Approximate values: calculated results with some random noise added.

The Gibbs free energy of grain boundary segregation for Cu in hcp Co at 600 K, according to approximate DFT-r2SCAN, is -0.02 eV.
When a defect pair of Zr substituting for Ga and Zr substituting for Ga in β-gallium oxide (C2/m, monoclinic) is treated with approximate DFT-r2SCAN, the binding energy E_b for (Zr(Ga)-Zr(Ga))²⁺ formed from Zr(Ga)⁺ + Zr(Ga)⁺ (> 0 is attractive) is -0.20 eV.
Based on approximate DFT-r2SCAN, the binding energy E_b for (Fe(Ga)-Mg(Ga))⁻ formed from Fe(Ga)⁰ + Mg(Ga)⁻ (> 0 is attractive) for a defect pair of Mg substituting for Ga and Fe substituting for Ga in monoclinic gallium oxide is estimated at 0.60 eV.
What does approximate dielectric-dependent hybrid with spin–orbit coupling give for the ΔE_v (β-Al0.25In0.5Ga1.25O3 relative to β-In0.5Ga1.5O3) of β-Al0.25In0.5Ga1.25O3/β-In0.5Ga1.5O3 grown on β-Al0.25In0.5Ga1.25O3(010) (remark: this method failed a lab check: barrier for holes)? 0.07 eV.
With exchange and correlation described by approximate DFT-HSE06, the segregation energy from bulk InP for O in place of As or P at the interface of In0.5Ga0.5As on InP(001) (1.43×10¹⁴ per cm²) is about -0.06 eV.
The value we adopt for the approximate DFT-HSE06 (2+/+) thermodynamic transition level below the conduction band edge of a defect pair of Zr substituting for Sc and Si substituting for Sc in cubic scandium oxide is about 0.9 eV.
Estimated metastable (2+/+) thermodynamic transition level above the valence band edge for a defect pair of the H interstitial and F substituting for O in sinoite (disilicon dinitride oxide) (approximate DFT-r2SCAN): about 1.8 eV.
What does approximate DFT-HSE06 give for the binding energy E_b for neutral pair from neutral constituents (> 0 is attractive) of a defect pair of Al substituting for Sn and Al substituting for Sn in cassiterite (tin dioxide)? about 0.4 eV.
Within the approximate DFT-HSE06 approximation, the metastable acceptor ionization energy (0/−) for a defect pair of the H interstitial and C substituting for O in monoclinic zirconia (P21/c, monoclinic) takes the value 2.3 eV.
